Estimated by a model fitted to DFT

crystal & functional & remark & ideal work of separation (W_sep) [J/m^2] \\
\hline
monoclinic ZrS3 (001)/cubic BN (110) & ML-r2SCAN+rVV10 & - & 0.41 \\
hexagonal Mg (0001)/hexagonal SrPd5 (10-10) & ML-r2SCAN+rVV10 & - & 3.38 \\
monoclinic MoTe2 (001)/hexagonal Hf (10-11) & ML-r2SCAN+rVV10 & - & 1.84 \\
orthorhombic ThS2 (100)/cubic PbS (100) & ML-r2SCAN+rVV10 & - & 0.3 \\
hexagonal MoP (10-10)/hexagonal LaBr3 (11-20) & ML-r2SCAN+rVV10 & this method failed a lab check: work of separation & 0.35 \\
hexagonal Co (10-10)/cubic Ag (111) & ML-r2SCAN+rVV10 & - & 2.77 \\
P63/mmc Re(10-10) on Fm-3m KCl(100) & ML-r2SCAN+rVV10 & this method failed a lab check: work of separation & 0.53 \\
P4/mmm TiAl(101) on R32 Ni3S2(10-11) & ML-r2SCAN+rVV10 & - & 2.75 \\